Compound & Symmetry & System & Functional & Remark & Result \\
\hline
trigonal yttrium neptunium oxide YNp2O6 & P-31m & - & ML-r²SCAN & - & E_f -3.6 eV/atom \\
amorphous As–Sb–Se (54 at.% As, 7 at.% Sb and 39 at.% Se) & - & - & ML-r2SCAN+D3 & a learned potential made the glass & predicted energy gap excluding band tails 1.5 eV \\
NaCuUS3 & P21/m & - & ML-r²SCAN & - & effective mass (holes) 4 m0 \\
tetragonal SrY6Si3Sn3Ge & P4/mmm & (110) surface & ML-r²SCAN & - & E_surf 0.9 J m-2 \\